# Output of a DFT surrogate for materials that may not exist (not simulated directly)

[ML-r²SCAN+rVV10 shifted to the HSE06 gap] C₆H₁₄Br₂MnS₂O₄ (P2₁): birefringence at long wavelengths = 0.044
[ML-r2SCAN meta-GGA] Ca₁₂Y₃Cu₇S₁₈O₃ (P6₃/mmc): lead of parallel spins over the best other order = -2 meV per magnetic atom